Values estimated by a neural network for real and hypothetical materials (not first-principles results)

ML-r2SCAN+rVV10 run on Ba8SrLa3Al3B6N18 (P21) finished: mean electron effective mass = 1.25 m_e
ML-DFT (r2SCAN) run on Al2Mg4O9 (C2/c) finished: mean electron effective mass = 2.05 m_e
ML-DFT (r2SCAN) run on SnY2O2S3 (Pnma) finished: mean electron effective mass = 0.66 m_e
ML-r2SCAN+U run on Li4FeWO6 (C2) finished: mean electron effective mass = 3.3 m_e
ML-r2SCAN+U run on CoNaKO3 (Cmcm) finished: mean electron effective mass = 4.1 m_e
ML-r2SCAN+U run on MoSn4CaO5 (I-4) finished: mean electron effective mass = 0.55 m_e
ML-DFT (r2SCAN) run on K2Cd(CO3)2 (R-3m) finished: mean electron effective mass = 0.65 m_e
ML-DFT (r2SCAN) run on TlAgSe2O8 (R-3) finished: mean electron effective mass = 0.45 m_e
ML-r2SCAN+rVV10 run on C20H22N4O6S2 (P-1) finished: mean electron effective mass = 6.5 m_e
ML-DFT (r2SCAN) run on K9Ac3Si12O32F2 (P-1) finished: mean electron effective mass = 0.52 m_e
ML-DFT (r2SCAN) run on SnCdF6 (R-3) finished: mean electron effective mass = 0.55 m_e
ML-r2SCAN+U run on MnZrF6 (Fm-3m) finished: mean electron effective mass = 9.8 m_e
ML-r2SCAN+rVV10 run on ordered GdI0.5Cl2.5 (Pm) finished: mean electron effective mass = 35 m_e
ML-DFT (r2SCAN) run on NdNaP2O7 (P2_1/c) finished: mean electron effective mass = 0.64 m_e
ML-DFT (r2SCAN) run on Ga3YN4 (Cmc2_1) finished: mean electron effective mass = 0.238 m_e
ML-r2SCAN+rVV10 run on C17H16O3S (P-1) finished: mean electron effective mass = 7.6 m_e
ML-HSE06 with spin-orbit coupling where it matters, over all directions run on CdTeBr (C2/m) finished: mean electron effective mass = 0.36 m_e
ML-r2SCAN+U run on PtZnO2 (Pna2_1) finished: mean electron effective mass = 0.67 m_e
ML-r2SCAN+rVV10, without spin-orbit coupling, over all directions run on CrMg6O7 (C2/m) finished: mean electron effective mass = 3.6 m_e
ML-r2SCAN+rVV10 run on NaSr4SiS4 (Pban) finished: mean electron effective mass = 0.59 m_e
ML-DFT (r2SCAN) run on Pb4UMg2Na2Se9 (P3) finished: mean electron effective mass = 10.7 m_e
ML-r2SCAN+rVV10 run on C8H4B2S6 (P2_1/c) finished: mean electron effective mass = 3.5 m_e
ML-r2SCAN+rVV10 run on SrW2O11Se2 (P-1) finished: mean electron effective mass = 4.2 m_e
ML-r2SCAN+U run on U3GaO9 (P2/m) finished: mean electron effective mass = 7.8 m_e